Surrogate-model predictions

film of orthorhombic CaAg(001) on rhombohedral NiS(022̄1) / ML-predicted r2SCAN+rVV10 / interface separation energy: 2.23 J/m^2
P-31m Ta2N(10-10) on Fdd2 PtF4(010) / ML-predicted r2SCAN+rVV10 (remark: this method failed a lab check: work of separation) / interface separation energy: 5.72 J/m^2
Pna21 BeSiN2(100) on C2/c Nb2O5(100) / ML-predicted r2SCAN+rVV10 / interface separation energy: 2.48 J/m^2
film of cubic BeSe(110) on cubic KHgF₃(110) / ML-predicted r2SCAN+rVV10 / interface separation energy: 1.99 J/m^2
film of tetragonal Sr₂Nb₅O₉(001) on monoclinic Ba₂ZnO₃(001) / ML-predicted r2SCAN+rVV10 (remark: this method failed a lab check: work of separation) / interface separation energy: 1.41 J/m^2
film of hexagonal Tc(0001) on rhombohedral YOF(0001) / ML-predicted r2SCAN+rVV10 (remark: this method failed a lab check: work of separation) / interface separation energy: 0.71 J/m^2
film of cubic SrHg(111) on hexagonal BaNiO₃(101̄0) / ML-predicted r2SCAN+rVV10 (remark: this method failed a lab check: work of separation) / interface separation energy: 2.02 J/m^2
film of cubic Fe(110) on orthorhombic FeAs₂(010) / ML-predicted r2SCAN+rVV10 (remark: this method failed a lab check: work of separation) / interface separation energy: 2.71 J/m^2
film of cubic Mo(100) on cubic KBr(110) / ML-predicted r2SCAN+rVV10 (remark: this method failed a lab check: work of separation) / interface separation energy: 0.6 J/m^2
film of tetragonal YSi₂(001) on cubic CoAl(110) / ML-predicted r2SCAN+rVV10 / interface separation energy: 3.28 J/m^2
film of tetragonal RuO₂(110) on orthorhombic Cs₂P₃(111) / ML-predicted r2SCAN+rVV10 (remark: this method failed a lab check: work of separation) / interface separation energy: 0.85 J/m^2
Pm-3m LaPb3(100) on Cmce KO(110) / ML-predicted r2SCAN+rVV10 (remark: this method failed a lab check: work of separation) / interface separation energy: 0.92 J/m^2
film of hexagonal Be(0001) on cubic Y₂C₃(110) / ML-predicted r2SCAN+rVV10 / interface separation energy: 2.37 J/m^2
film of hexagonal MoTe₂(0001) on cubic C(110) / ML-predicted r2SCAN+rVV10 / interface separation energy: 0.45 J/m^2
film of tetragonal Nb₄N₅(100) on hexagonal Os(101̄1) / ML-predicted r2SCAN+rVV10 / interface separation energy: 3.31 J/m^2
Fm-3m Au(100) on P63/mmc InSe(0001) / ML-predicted r2SCAN+rVV10 (remark: this method failed a lab check: work of separation) / interface separation energy: 0.61 J/m^2
Pnma SrCaGe(101) on Pmc21 AlGaN2(010) [wurtzite (10-10)] / ML-predicted r2SCAN+rVV10 / interface separation energy: 1.95 J/m^2
P4/mmm BaNb4O6(001) on R-3m KHoS2(10-14) / ML-predicted r2SCAN+rVV10 (remark: this method failed a lab check: work of separation) / interface separation energy: 1.5 J/m^2
NiAl(110)–corundum-type In₂O₃(011̄2) interface / ML-predicted r2SCAN+rVV10 (remark: this method failed a lab check: a work of adhesion's change between two substrates) / work of interfacial separation per unit area: 2.03 J/m^2
film of cubic Ir(110) on orthorhombic V₆Si₅(010) / ML-predicted r2SCAN+rVV10 / interface separation energy: 5.55 J/m^2
film of hexagonal MoN(112̄0) on cubic AlAs(110) / ML-predicted r2SCAN+rVV10 (remark: this method failed a lab check: work of separation) / interface separation energy: 1.84 J/m^2
film of cubic Pt(100) on tetragonal AgAlS₂(110) / ML-predicted r2SCAN+rVV10 (remark: this method failed a lab check: work of separation) / interface separation energy: 2.1 J/m^2
film of tetragonal ZnGeP₂(110) on orthorhombic MoO₃(100) / ML-predicted r2SCAN+rVV10 / interface separation energy: 0.47 J/m^2
film of monoclinic CuAl(001) on cubic NbRuSb(100) / ML-predicted r2SCAN+rVV10 (remark: this method failed a lab check: work of separation) / interface separation energy: 2.73 J/m^2